Machine-learning estimates, not calculations

| Crystal | Symmetry | Case | Method | Migration barrier [eV] |
|---|---|---|---|---|
| InGaZnO4 | P2/m | Co migration by the interstitial mechanism, ordered crystalline, charge +3 | estimated HSE | 1.02 |
| tetragonal zirconium oxide | - | Pt_{i} diffusion, net charge 0 | ML-predicted HSE | 1.51 |